Estimated by a model fitted to DFT

We ran ML-r²SCAN+rVV10 on cubic CdS(111)B/cubic CdSe(111)A and found that its interface separation energy is 1.67 J/m^2.
When RbGeI3(110)/Ag2SO4(011) is calculated with ML-r²SCAN+rVV10, the interface separation energy is 0.4 J/m^2.